The following values are all machine-learning estimates of the named functional's results, rather than calculations or measurements. Some random noise has been added.

For an empty Ge lattice site and one Sc atom in an interstitial position in adjacent positions in the quartz-type GeO2 lattice, the binding energy (cost of moving the two defects far apart, all species neutral) expected from surrogate HSE06 is 9.44 eV.
The surrogate HSE06 number for the binding energy (neutral pair relative to its separate neutral parts, positive if bound) of the 1NN complex of Cl occupying one O site with one Re atom in place of a host Sc atom in Sc2O3 is 0.5 eV.
Turning to the nearest-neighbour pair of O on the S sublattice and Sb substituting for Mo in bulk 2H-MoS2, the surrogate HSE06 complex binding energy (sum of the two neutral formation energies minus that of the neutral pair) amounts to about 0.25 eV.
The value we adopt for the surrogate HSE06 pair binding strength (energy by which the neutral pair lies below its separate neutral constituents) of the 1NN complex of one Ba atom in place of a host Mo atom with interstitial Cl in MoS2 (P63/mmc) is 1.2 eV.
System: a single Al atom replacing B as a nearest neighbour of the Cu interstitial in BAs (F-43m); functional: surrogate HSE06; defect-pair binding energy (all species neutral, positive for attraction): 0.8 eV.
Evaluating the binding energy (cost of moving the two defects far apart, all species neutral) for a pair of adjacent defects in bulk hexagonal BN comprising interstitial C and the Mo_i defect with surrogate HSE06 gives 4.18 eV.
